A fitted model's guesses for materials that may not exist.

[ML-r2SCAN with HSE06's shift] amorphous As0.21Sb0.24Se0.55 (remark: a learned potential made the glass; this method failed a lab check): predicted Tauc gap = 1.34 eV